Formula & Symmetry & System & Theory & E$_{ads}$ of OH (RPBE) [eV] \\
\hline
MgSnIn2 & P4/mmm & (111) surface & ML-RPBE & -0.52 \\